According to ML-r2SCAN shifted to the HSE06 gap, TiAlScO5 (Pnnm, No. 58) has a Abbe number of 32.
At the ML-r2SCAN+U shifted to the HSE06 gap level, MnZnF4 (Pnc2, No. 30) shows a Abbe number of 71.
At the ML-r2SCAN shifted to the HSE06 gap level, Sm2Ba3O6 (Cc, No. 9) shows a Abbe number of 33.
According to ML-r2SCAN shifted to the HSE06 gap, Rb2BeF4 (rubidium tetrafluoroberyllate) (Pnma, No. 62) has a Abbe number of 117.
At the ML-r2SCAN+rVV10 shifted to the HSE06 gap level, C11H11ClO2 (P-1, No. 2) shows a Abbe number of 21.
According to ML-r2SCAN shifted to the HSE06 gap, Ag2MnB2O6 (C2/m, No. 12) has a Abbe number of 7.
According to ML-r2SCAN shifted to the HSE06 gap+SOC, Bi6CaO15P2 (C2, No. 5) has a Abbe number of 21.
At the ML-r2SCAN+rVV10 shifted to the HSE06 gap level, SnZnRb2Cl6 (R-3, No. 148) shows a Abbe number of 16.